Surrogate-model predictions

| Formula | Theory | Remark | W$_{sep}$ [J/m2] |
|---|---|---|---|
| cubic ZrRh$_3$ (110) on a cubic LaSb (100) substrate | ML-predicted r2SCAN+rVV10 | - | 2.74 |
| cubic Sr$_3$SnO (100) on an orthorhombic YAlO$_3$ (001) substrate | ML-predicted r2SCAN+rVV10 | this method failed a lab check: work of separation | 0.97 |
| P6/mmm HfB2(0001) on Pm-3m YMg(100) | ML-predicted r2SCAN+rVV10 | - | 4.29 |
| tetragonal MnGa (001) on a hexagonal Pt$_2$Si$_3$ (0001) substrate | ML-predicted r2SCAN+rVV10 | - | 3.4 |